Compound & Method & Remark & Result \\
\hline
(11$\bar{2}$4)-oriented MAX-phase GaTi$_{2}$N surface & an ML model of the study of adsorption in HSE06+D4 (starting from r2SCAN's structures) & - & CO adsorption energy (HSE06+D4) -2.2 eV \\
TiIr3 on 4H-SiC(000-1) & ML-r2SCAN with HSE06 band edges & this method failed a lab check & Schottky barrier Φ$_{n}$ 1.3 eV \\
tetragonal Ti$_{5}$Se$_{4}$ (100)/cubic AgBr (100) Schottky contact & ML-r2SCAN+rVV10 with HSE06 band edges & this method failed a lab check & Schottky barrier Φ$_{n}$ 0.4 eV \\
monolayer h-BN on Ti2CCl2 & ML-r2SCAN+rVV10 with HSE06 band edges & this method failed a lab check & Schottky barrier Φ$_{n}$ 3.7 eV \\